Approximate values from a learned model for real and hypothetical materials (not calculations):

We ran ML-HSE06 on Hg4Mg4NiO9 in C2/m, #12 and found that its predicted band-gap energy is 2.5 eV.
When Pd2MnZr in I4/mmm is calculated with ML-GGA-PBEsol, the formation energy from the elements is -0.4 eV per atom.